Output of a DFT surrogate for materials that may not exist

compound; space group; functional; estimated E_gap [eV]
IrThSb; F4̄3m, #216; ML-DFT (r2SCAN); 0.69
BiPb₂SrTeSe₂O; Pmmm, #47; ML-r2SCAN+rVV10; 0.00